a film of α-SeO2(100) on hexagonal tungsten diselenide (0001) was studied in ML-r2SCAN+rVV10 with HSE06 band edges, where its valence band step from WSe2 to SeO2 equals -4.12 eV.
a film of rhombohedral thallium bismuth telluride (0001) on rhombohedral molybdenum disulfide (0001) was studied in ML-r2SCAN+rVV10 with HSE06 band edges, where its valence band step from MoS2 to TlBiTe2 equals 1.06 eV.
a film of rock-salt potassium fluoride (100) on orthorhombic germanium selenide (100) was studied in ML-r2SCAN+rVV10 with HSE06 band edges, where its valence band step from GeSe to KF equals -3.38 eV.
a film of zinc-blende aluminum antimonide (110) on cubic lutetium oxide (100) was studied in ML-r2SCAN+rVV10 with HSE06 band edges, where its valence band step from Lu2O3 to AlSb equals 3.11 eV.
Within ML-r2SCAN+rVV10 with HSE06 band edges, a film of trigonal tin disulfide (0001) on cubic SiC2N4(110) is found to have a valence band step from SiC2N4 to SnS2 of 0.62 eV.
Within ML-r2SCAN+rVV10 with HSE06 band edges, Fm-3m CaS(100) on I4/mmm BaO2(001) is found to have a valence band step from BaO2 to CaS of 0.78 eV.
a film of tetragonal InGaAs2(112) [zincblende (110)] on cubic KHgF3(110) was studied in ML-r2SCAN+rVV10 with HSE06 band edges, where its valence band step from KHgF3 to InGaAs2 equals 1.77 eV.
Within ML-r2SCAN+rVV10 with HSE06 band edges, a film of trigonal lanthanum oxysulfide (0001) on hexagonal aluminum nitride (10-10) is found to have a valence band step from AlN to La2O2S of -0.17 eV.
C2/c Y2SiO5(10-1) on Pnma Ca2Sn(001) was studied in ML-r2SCAN+rVV10 with HSE06 band edges, where its valence band step from Ca2Sn to Y2SiO5 equals -5.47 eV.
Within ML-r2SCAN+rVV10 with HSE06 band edges, a film of tetragonal lanthanum oxyfluoride (100) on rhombohedral germanium telluride (11-20) is found to have a valence band step from GeTe to LaOF of -2.96 eV.
a film of rock-salt lithium iodide (110) on cubic rubidium hexachlorotellurate (110) was studied in ML-r2SCAN+rVV10 with HSE06 band edges, where its valence band step from Rb2TeCl6 to LiI equals 1.14 eV.
a film of tetragonal lanthanum oxyfluoride (001) on cubic lead selenide (100) was studied in ML-r2SCAN+rVV10 with HSE06 band edges, where its valence band step from PbSe to LaOF equals -2.51 eV.